Estimates for ideal, clean interfaces

{"compound": "orthorhombic Cr3C2(001) on cubic BaZrO3(110)", "method": "surrogate r2SCAN+rVV10", "remark": "this method failed a lab check: work of separation", "work per unit area to separate the interface into two free surfaces [J/m^2]": 1.8}
{"compound": "fcc Au(100) on CsCl-type NdZn(110)", "method": "surrogate r2SCAN+rVV10", "work per unit area to separate the interface into two free surfaces [J/m^2]": 2.9}
{"compound": "Pnma Ir2Si(010) on I41/amd TiO2(101)", "method": "surrogate r2SCAN+rVV10", "remark": "this method failed a lab check: work of separation", "work per unit area to separate the interface into two free surfaces [J/m^2]": 1}
{"compound": "P42/mnm TaO2(101) on P63/mmc Cd(0001)", "method": "surrogate r2SCAN+rVV10", "work per unit area to separate the interface into two free surfaces [J/m^2]": 0.8}
{"compound": "cubic MgAg(100) on tetragonal Ta5Ge3(110)", "method": "surrogate r2SCAN+rVV10", "work per unit area to separate the interface into two free surfaces [J/m^2]": 2.5}
{"compound": "trigonal Ac2O3(0001) on monoclinic MgV2O6(10-1)", "method": "surrogate r2SCAN+rVV10", "work per unit area to separate the interface into two free surfaces [J/m^2]": 1.5}
{"compound": "rhombohedral Sb(0001) on tetragonal Ga2AsP(100) [zincblende (110)]", "method": "surrogate r2SCAN+rVV10", "remark": "this method failed a lab check: work of separation", "work per unit area to separate the interface into two free surfaces [J/m^2]": 0.4}
{"compound": "tetragonal InGaSb2(100) [zincblende (110)] on orthorhombic Bi2S3(100)", "method": "surrogate r2SCAN+rVV10", "work per unit area to separate the interface into two free surfaces [J/m^2]": 0.3}
{"compound": "Nb(110) on Mo-terminated CuAl2-type Mo2B(001)", "method": "surrogate r2SCAN+rVV10", "remark": "this method has passed no lab check, and failed one on pairs that react", "reversible work per unit area to separate the interface into two free surfaces [J/m^2]": 5.2}
{"compound": "tetragonal TiSb2(101) on cubic CeO2(111)", "method": "surrogate r2SCAN+rVV10", "remark": "this method failed a lab check: work of separation", "work per unit area to separate the interface into two free surfaces [J/m^2]": 1.6}
{"compound": "fcc Rh(110) on tetragonal CuAu(101)", "method": "surrogate r2SCAN+rVV10", "work per unit area to separate the interface into two free surfaces [J/m^2]": 3.3}
{"compound": "fcc Pt(100) on defect chalcopyrite ZnIn2Se4(001)", "method": "surrogate r2SCAN+rVV10", "remark": "this method failed a lab check: work of separation", "work per unit area to separate the interface into two free surfaces [J/m^2]": 2}
{"compound": "hcp Lu(0001) on monoclinic Nb2Se(001)", "method": "surrogate r2SCAN+rVV10", "work per unit area to separate the interface into two free surfaces [J/m^2]": 2.3}
{"compound": "bcc Ta(110) on tetragonal HfO2(100)", "method": "surrogate r2SCAN+rVV10", "remark": "this method failed a lab check: work of separation", "work per unit area to separate the interface into two free surfaces [J/m^2]": 2.1}
{"compound": "orthorhombic YSi(001) on hexagonal LaCu2(10-10)", "method": "surrogate r2SCAN+rVV10", "work per unit area to separate the interface into two free surfaces [J/m^2]": 2.8}
{"compound": "R-3c Al2O3(0001) on F-43m CuBr(100)", "method": "surrogate r2SCAN+rVV10", "work per unit area to separate the interface into two free surfaces [J/m^2]": 0.6}
{"compound": "tetragonal FePt(100) on tetragonal Si3Ge(110) [diamond structure (100)]", "method": "surrogate r2SCAN+rVV10", "remark": "this method failed a lab check: work of separation", "work per unit area to separate the interface into two free surfaces [J/m^2]": 3.5}
{"compound": "Fm-3m Co(111) on R-3m Sr3V2O8(0001)", "method": "surrogate r2SCAN+rVV10", "remark": "this method failed a lab check: work of separation", "work per unit area to separate the interface into two free surfaces [J/m^2]": 0.6}
{"compound": "C2/m CuAl(001) on I-42d MgSiAs2(100)", "method": "surrogate r2SCAN+rVV10", "remark": "this method failed a lab check: work of separation", "work per unit area to separate the interface into two free surfaces [J/m^2]": 1.6}
{"compound": "rhombohedral CuGaO2(01-12) on rhombohedral LaCuO2(01-12)", "method": "surrogate r2SCAN+rVV10", "work per unit area to separate the interface into two free surfaces [J/m^2]": 1.3}
{"compound": "Pnma Ni2Si(001) on F-43m AlSb(110)", "method": "surrogate r2SCAN+rVV10", "remark": "this method failed a lab check: work of separation", "work per unit area to separate the interface into two free surfaces [J/m^2]": 2.1}
{"compound": "hexagonal SrPd5(11-21) on hexagonal GaN(10-10)", "method": "surrogate r2SCAN+rVV10", "remark": "this method failed a lab check: work of separation", "work per unit area to separate the interface into two free surfaces [J/m^2]": 2.3}
{"compound": "orthorhombic YSi(001) on trigonal BaSb2O6(10-12)", "method": "surrogate r2SCAN+rVV10", "remark": "this method failed a lab check: work of separation", "work per unit area to separate the interface into two free surfaces [J/m^2]": 2.3}
{"compound": "tetragonal ZrO2(100) on cubic Lu2O3(110)", "method": "surrogate r2SCAN+rVV10", "work per unit area to separate the interface into two free surfaces [J/m^2]": 3.2}